Machine-learning estimates, not calculations

alpha-Al₂O₃ (space group R3̄c), V_Al–Kᵢ pair | estimated HSE06 (remark: shallow levels aren't counted) | donor level (0/+1) above Ev 0.98 eV